Learned estimates of DFT results for possibly hypothetical materials (not calculations):

crystal	space group	case	method	work function [eV]
AuSbTe₄	C2/m, no. 12	(100) surface	ML-r2SCAN+rVV10	4.9